A fitted model's guesses for possibly hypothetical materials (not first-principles results)

ML-HSE06 + spin-orbit coupling run on In0.125Ga0.875Sb/Al0.6875Ga0.3125Sb on In0.5Al0.5As0.5625P0.4375(001) (remark: this method failed a lab check) finished: conduction band step from In0.125Ga0.875Sb to Al0.6875Ga0.3125Sb = 0.00 eV